Estimated by a model fitted to DFT

We ran ML-predicted r²SCAN+rVV10 on Cu<sub>3</sub>Sn(021) [Pmmn] on a FeRh(110) [Pm-3m] substrate and found that its interface separation energy is 2.97 J/m^2.

We ran ML-predicted r²SCAN+rVV10 on VP(10-10) [P6<sub>3</sub>/mmc] on a NaCl(100) [Fm-3m] substrate (remark: this method failed a lab check: work of separation) and found that its interface separation energy is 0.21 J/m^2.

We ran ML-predicted r²SCAN+rVV10 on TaRu(101) [P4/mmm] on a HfRu(100) [Pm-3m] substrate and found that its interface separation energy is 5.14 J/m^2.

When ZrN(100) [Fm-3m] on a ZnF<sub>2</sub>(110) [P4<sub>2</sub>/mnm] substrate is calculated with ML-predicted r²SCAN+rVV10 (remark: this method failed a lab check: work of separation), the interface separation energy is 1.49 J/m^2.

We ran ML-predicted r²SCAN+rVV10 on Ni<sub>3</sub>S<sub>2</sub>(10-11) [R32] on a NbIr<sub>3</sub>(100) [Pm-3m] substrate and found that its interface separation energy is 3.4 J/m^2.

When P63/mmc Os(10-11) on P21 Te2O5(001) is calculated with ML-predicted r²SCAN+rVV10 (remark: this method failed a lab check: work of separation), the interface separation energy is 1.65 J/m^2.

When Ru<sub>2</sub>B<sub>3</sub>(10-10) [P6<sub>3</sub>/mmc] on a PbSe(110) [Fm-3m] substrate is calculated with ML-predicted r²SCAN+rVV10 (remark: this method failed a lab check: work of separation), the interface separation energy is 1.48 J/m^2.

When Pnma Nb2C(100) on I4/mmm WSi2(001) is calculated with ML-predicted r²SCAN+rVV10, the interface separation energy is 4.06 J/m^2.

We ran ML-predicted r²SCAN+rVV10 on LaCu<sub>2</sub>(10-11) [P6/mmm] on a Ba<sub>2</sub>PbO<sub>4</sub>(001) [I4/mmm] substrate (remark: this method failed a lab check: work of separation) and found that its interface separation energy is 2.13 J/m^2.

We ran ML-predicted r²SCAN+rVV10 on P4/mbm Nb3B2(100) on Pm-3m NiAl(110) and found that its interface separation energy is 4.07 J/m^2.

We ran ML-predicted r²SCAN+rVV10 on WSe<sub>2</sub>(0001) [P6<sub>3</sub>/mmc] on a CdSe(0001)B [P6<sub>3</sub>mc] substrate and found that its interface separation energy is 0.31 J/m^2.

We ran ML-predicted r²SCAN+rVV10 on HfO<sub>2</sub>(001) (baddeleyite structure) with an Ir(001) overlayer (remark: this method failed a lab check: a work of adhesion's change between two substrates) and found that its work of interfacial separation per unit area is 1.82 J/m^2.

When WC(10-10) [P-6m2] on a Cu<sub>3</sub>NbSe<sub>4</sub>(100) [P-43m] substrate is calculated with ML-predicted r²SCAN+rVV10 (remark: this method failed a lab check: work of separation), the interface separation energy is 1.08 J/m^2.

We ran ML-predicted r²SCAN+rVV10 on PtSn(10-11) [P6<sub>3</sub>/mmc] on a Ti<sub>4</sub>O<sub>5</sub>(101) [I4/m] substrate and found that its interface separation energy is 3.35 J/m^2.

When VN(100) [Fm-3m] on a ZrSi<sub>2</sub>(001) [Cmcm] substrate is calculated with ML-predicted r²SCAN+rVV10, the interface separation energy is 1.77 J/m^2.

When Pt(111) on YB2(10−11) (aluminium diboride structure) is calculated with ML-predicted r²SCAN+rVV10 (remark: this method has passed no lab check, and failed one on pairs that react), the work of interfacial separation per unit area is 4.08 J/m^2.

When Pd<sub>7</sub>Se<sub>2</sub>(100) [P2<sub>1</sub>/c] on a Co<sub>2</sub>MnSi(110) [Fm-3m] substrate is calculated with ML-predicted r²SCAN+rVV10, the interface separation energy is 3.08 J/m^2.

When Sr<sub>2</sub>Sn(001) [Pnma] on a CaZrO<sub>3</sub>(010) [Pnma] substrate is calculated with ML-predicted r²SCAN+rVV10, the interface separation energy is 1.13 J/m^2.

When Fm-3m YP(100) on P63/mmc Ti(10-10) is calculated with ML-predicted r²SCAN+rVV10, the interface separation energy is 2.46 J/m^2.

When Fd-3m YRh2(111) on P63/mmc Ho(10-10) is calculated with ML-predicted r²SCAN+rVV10, the interface separation energy is 3.61 J/m^2.

We ran ML-predicted r²SCAN+rVV10 on Sc<sub>5</sub>Si<sub>3</sub>(10-10) [P6<sub>3</sub>/mcm] on a SrHg(100) [Pm-3m] substrate and found that its interface separation energy is 1.96 J/m^2.

When I4/mmm VNi3(112) on Fm-3m Ni(100) is calculated with ML-predicted r²SCAN+rVV10, the interface separation energy is 5 J/m^2.

We ran ML-predicted r²SCAN+rVV10 on YSi(111) [Cmcm] on an AlGaAs<sub>2</sub>(001) [P-4m2] [zincblende (100)] substrate (remark: this method failed a lab check: work of separation) and found that its interface separation energy is 1.39 J/m^2.

We ran ML-predicted r²SCAN+rVV10 on Ni<sub>2</sub>Si(100) [Pnma] on an Ag<sub>2</sub>BaSnS<sub>4</sub>(001) [I222] substrate (remark: this method failed a lab check: work of separation) and found that its interface separation energy is 1.78 J/m^2.

We ran ML-predicted r²SCAN+rVV10 on Nb<sub>2</sub>C(100) [Pnma] on a Hf<sub>3</sub>Ge<sub>2</sub>(111) [P4/mbm] substrate and found that its interface separation energy is 4.1 J/m^2.

We ran ML-predicted r²SCAN+rVV10 on Cu<sub>2</sub>SnTe<sub>3</sub>(010) [Imm2] on a Si(110) [Fd-3m] substrate (remark: this method failed a lab check: work of separation) and found that its interface separation energy is 1.29 J/m^2.

We ran ML-predicted r²SCAN+rVV10 on PdHg(111) [P4/mmm] on a Si<sub>3</sub>N<sub>4</sub>(11-20) [P6<sub>3</sub>/m] substrate (remark: this method failed a lab check: work of separation) and found that its interface separation energy is 1.72 J/m^2.

We ran ML-predicted r²SCAN+rVV10 on LaBi(100) [Fm-3m] on a Ti(0001) [P6<sub>3</sub>/mmc] substrate and found that its interface separation energy is 2.07 J/m^2.

We ran ML-predicted r²SCAN+rVV10 on I41/amd ThCl4(101) on P213 RuGe(110) and found that its interface separation energy is 0.33 J/m^2.

We ran ML-predicted r²SCAN+rVV10 on TbAs(100) [Fm-3m] on an AlB<sub>2</sub>(10-11) [P6/mmm] substrate and found that its interface separation energy is 1.39 J/m^2.

We ran ML-predicted r²SCAN+rVV10 on I-42m Cu2CdGeTe4(001) on Pm-3m SrTiO3(100) and found that its interface separation energy is 0.63 J/m^2.

We ran ML-predicted r²SCAN+rVV10 on Ag(100) [Fm-3m] on an IrF<sub>3</sub>(10-14) [R-3c] substrate (remark: this method failed a lab check: work of separation) and found that its interface separation energy is 2.18 J/m^2.